Estimated by a model fitted to DFT

Calculations on a complex of the Ti_Ge substitutional defect and a single C atom replacing Ge at nearest-neighbour separation in rutile GeO2 in P42/mnm with ML-HSE06 yield an association energy for C_Ge(0) + Ti_Ge(0) → C_Ge–Ti_Ge(0) of 0.22 eV.

With ML-HSE06, we obtain for the first-neighbour pair formed by the Cl interstitial and one Mg atom in place of a host Si atom in diamond cubic Si in Fd-3m a binding energy when E_F lies at the conduction band's bottom of 1.58 eV.

Calculations on Mn at an interstitial site and the O_i defect side by side in HfO2 in Pca21 with ML-estimated HSE06 yield an energy released by the reaction Mn_i(-3) + O_i(-2) → Mn_i–O_i(-5) of -0.02 eV.

Calculations on aluminum substituting for zirconium next to substitutional tantalum on the zirconium sublattice in monoclinic ZrO2 in P21/c with ML-estimated HSE06 yield a neutral complex dissociation energy of 4 eV.

With estimated HSE06, we obtain for As on N's site next to interstitial Fe in alpha-GaN a binding energy for As_N(0) + Fe_i(+1) → As_N–Fe_i(+1) of 0.23 eV.

With ML-HSE06, we obtain for an extra, interstitial O atom beside an extra, interstitial C atom in β-Si3N4 a complex binding energy for total charge +2 of 1.91 eV.

With ML-HSE06, we obtain for the C interstitial and a single Fe atom replacing C on neighbouring sites in C in Fd-3m an association energy for Fe_C(+1) + C_i(0) → Fe_C–C_i(+1) of 3.66 eV.

Calculations on the F-on-Si substitution directly beside Al occupying one Si site in 4H-SiC in P63mc with ML-predicted HSE06 yield an association energy for Al_Si(-1) + F_Si(+3) → Al_Si–F_Si(+2) of 1.52 eV.

Calculations on Ca at an Al site paired with Sn at an Al site in corundum (Al2O3) with ML-estimated HSE06 yield a binding energy for Ca_Al(+1) + Sn_Al(+1) → Ca_Al–Sn_Al(+2) of -0.04 eV.

Calculations on the nearest-neighbour configuration of La substituting for In and F at a site normally held by O in bixbyite In2O3 in Ia-3 with ML-predicted HSE06 yield a binding energy for F_O(+1) + La_In(0) → F_O–La_In(+1) of 0.16 eV.

With ML-estimated HSE06, we obtain for Si at an O site beside C on the Si site in α-quartz SiO2 a binding energy of the +3 complex of 3.62 eV.

Calculations on H at an interstitial site paired with the K-on-Mg substitution at nearest-neighbour distance in MgO in Fm-3m with surrogate HSE06 yield a E_B (neutral) of 5.79 eV.